| formula | method | remark | static relative permittivity |
|---|---|---|---|
| amorphous Hf50Ta30Ba20 oxide | ML-r²SCAN | a learned potential made the glass | 16.8 |
| N56B44 glass (3.434 g/cc) | ML-r²SCAN | a learned potential made the glass | 8.0 |
| B2O3–ZrO2–HfO2–Y2O3 glass (31.2 mol% B2O3, 35.5 mol% ZrO2, 22.7 mol% HfO2, 10.6 mol% Y2O3) | ML-r²SCAN | a learned potential made the glass | 13.2 |
| H22Si78 glass (2.226 g/cc) | ML-r²SCAN | a learned potential made the glass | 14.4 |
| In2O3–HfO2–SnO2 glass (37 mol% In2O3, 54.8 mol% HfO2, 8.2 mol% SnO2) | ML-r²SCAN | a learned potential made the glass | 17.4 |
| Si0.65B0.35O1.47N0.24 glass | ML-r²SCAN | a learned potential made the glass | 4.03 |
| Nb2O5–WO3–GeO2–Ga2O3 glass (31.3 mol% Nb2O5, 33.3 mol% WO3, 33.3 mol% GeO2, 2 mol% Ga2O3) | ML-r²SCAN | a learned potential made the glass | 12.1 |
| B2O3–PbO glass (49.3 mol% B2O3, 50.7 mol% PbO) | ML-r²SCAN | a learned potential made the glass | 10.9 |
| amorphous As30Ge24In46 | ML-r²SCAN | a learned potential made the glass | 24.9 |
| Zr60Te23Ag17 glass | ML-r²SCAN | a learned potential made the glass | 19.5 |
| amorphous Sb74Hf26 oxide | ML-r²SCAN | a learned potential made the glass | 15.3 |
| amorphous Si51K25Al24 oxide | ML-r²SCAN | a learned potential made the glass | 5.69 |
| amorphous Ni59La41 oxide | ML-r²SCAN | a learned potential made the glass | 19.2 |
| Si0.9Al0.1O0.88N0.72 glass | ML-r²SCAN | a learned potential made the glass | 6.30 |
| B2O3–HfO2–SiO2 glass (44.9 mol% B2O3, 30.4 mol% HfO2, 24.6 mol% SiO2) | ML-r²SCAN | a learned potential made the glass | 5.90 |
| HfO2–SiO2–Al2O3 glass (67 mol% HfO2, 24.9 mol% SiO2, 8.1 mol% Al2O3) | ML-r²SCAN | a learned potential made the glass | 13.0 |
| amorphous Cr66Si21Sc13 oxynitride with 50% N | ML-r²SCAN | a learned potential made the glass | 16.8 |
| HfO2–La2O3–Sc2O3 glass (76.5 mol% HfO2, 16.7 mol% La2O3, 6.8 mol% Sc2O3) | ML-r²SCAN | a learned potential made the glass | 21.0 |
| Si0.71La0.23Al0.06O0.59N0.85 glass | ML-r²SCAN | a learned potential made the glass | 12.3 |
| amorphous Mo73Si27 oxide | ML-r²SCAN | a learned potential made the glass | 9.4 |
| H41W34C25 glass (1.297 g/cc) | ML-r²SCAN | a learned potential made the glass | 10.6 |
| amorphous Si90Hf10 oxynitride with 74% N | ML-r²SCAN | a learned potential made the glass | 8.8 |
| Zr0.49Y0.31Hf0.2O1.23N0.41 glass | ML-r²SCAN | a learned potential made the glass | 23.8 |
| Ta2O5-HfO2-Al2O3 glass (molar ratio 65:29.1:6) | ML-r²SCAN | a learned potential made the glass | 17.3 |
| GeO2–TeO2–P2O5 glass (71.7 mol% GeO2, 21.4 mol% TeO2, 7 mol% P2O5) | ML-r²SCAN | a learned potential made the glass | 8.1 |
| SnO2–Ga2O3–ZnO glass (53.5 mol% SnO2, 16.3 mol% Ga2O3, 30.2 mol% ZnO) | ML-r²SCAN | a learned potential made the glass | 13.9 |
| amorphous Al35Ga34Zn31 oxide | ML-r²SCAN | a learned potential made the glass | 10.4 |
| MgO–HfO2 glass (56 mol% MgO, 44 mol% HfO2) | ML-r²SCAN | a learned potential made the glass | 15.1 |
| amorphous Sn33Zr29Si23In15 oxide | ML-r²SCAN | a learned potential made the glass | 13.8 |
| TiO2–Al2O3–Y2O3 glass (75 mol% TiO2, 13.8 mol% Al2O3, 11.2 mol% Y2O3) | ML-r²SCAN | a learned potential made the glass | 22.3 |
| Ge54S26In20 glass | ML-r²SCAN | a learned potential made the glass | 26.1 |
| GeO2–B2O3–Na2O glass (71 mol% GeO2, 22.6 mol% B2O3, 6.5 mol% Na2O) | ML-r²SCAN | a learned potential made the glass | 5.61 |